Compound & Space group & Method & Remark & Result \\
\hline
glassy SiO₂-TiO₂-TeO₂ (molar ratio 62:21:17) & - & ML-DFT-r2SCAN & a learned potential made the glass & static relative permittivity εr 7.25 \\
Fm-3m BaO(100)/Pmn2₁ Te₂SO₇(010) interface & - & ML-r2SCAN+rVV10 with HSE06 band edges & - & valence band discontinuity ΔEv (positive if higher in BaO) 3.46 eV \\
Al(111) on CeO2(111) (fluorite structure) & - & ML-r2SCAN+rVV10 & this method failed a lab check & ideal work of separation 1.73 J/m2 \\
Nb₂O₄₀Tm₁₈U₃ & R-3, rhombohedral & ML-DFT-r2SCAN & - & average linear thermal expansion coefficient at 300 K 7.6 ppm/K \\